Predictions of a model fitted to DFT for materials that may not exist

[ML-LDA] VAu(0001) surface (P-6m2, No. 187): E_surf = 1.76 J/m2
[ML-r2SCAN] CaP₂(110) surface (Pna2₁, No. 33): E_surf = 0.61 J/m2
[ML-r2SCAN+rVV10] Ba₂VS₄(010) surface (P2₁/m, No. 11): E_surf = 0.50 J/m2
[ML-r2SCAN] RuGa₆(111) surface (Cmcm, No. 63): E_surf = 0.89 J/m2
[ML-r2SCAN] Pt₂Bi₃Sb(102) surface (P2₁, No. 4): E_surf = 0.68 J/m2
[ML-r2SCAN+rVV10] HgZn₂TeSe₂(010) surface (Cc, No. 9): E_surf = 0.39 J/m2
[ML-r2SCAN] YScAu₆(110) surface (Pmm2, No. 25): E_surf = 1.07 J/m2
[ML-r2SCAN+rVV10] Ni₃RuSb₃(11-22) surface (P6₁22, No. 178): E_surf = 1.31 J/m2
[ML-r2SCAN] La₅AlGaGe(110) surface (I4/mmm, No. 139): E_surf = 0.85 J/m2
[ML-r2SCAN+rVV10] MgGaAsTe(010) surface (Pca2₁, No. 29): E_surf = 0.47 J/m2
[ML-r2SCAN] Nb₅Ga₃(102) surface (I4/mcm, No. 140): E_surf = 2.33 J/m2
[ML-PBEsol] VCrB₄(10-11) surface (P6/mmm, No. 191): E_surf = 2.62 J/m2
[ML-r2SCAN+U+rVV10] Ni₂InAlO₅(112) surface (P2₁, No. 4): E_surf = 1.72 J/m2
[ML-r2SCAN] C6H5K2NaO7 (P-1), (001) surface: E_surf = 0.23 J/m2
[ML-r2SCAN] Ca2YSbO6 (Pc), (510) surface: E_surf = 1.39 J/m2
[ML-r2SCAN] NbMoGeAu3 (P4/mmm), (110) surface: E_surf = 1.10 J/m2
[ML-r2SCAN] α-NdIr₂Si₂(107) surface: E_surf = 1.82 J/m2
[ML-r2SCAN+rVV10] La4Au2O (Fd-3m), (111) surface: E_surf = 1.06 J/m2
[ML-r2SCAN+rVV10] Ga₄Tl₅Sb₉(116) surface (I-4m2, No. 119): E_surf = 0.51 J/m2
[ML-r2SCAN] La₂AcO₃Cl₃(001) surface (P2₁/m, No. 11): E_surf = 0.25 J/m2
[ML-r2SCAN] Ti₃AuC(010) surface (Cmcm, No. 63): E_surf = 2.05 J/m2
[ML-r2SCAN] LaAlBa(001) surface (Pnma, No. 62): E_surf = 0.56 J/m2
[ML-r2SCAN] cubic magnesium metasilicate perovskite(100) surface: E_surf = 0.67 J/m2
[ML-r2SCAN] Zn₈Hg₃PtS₁₂(001) surface (P1, No. 1): E_surf = 0.46 J/m2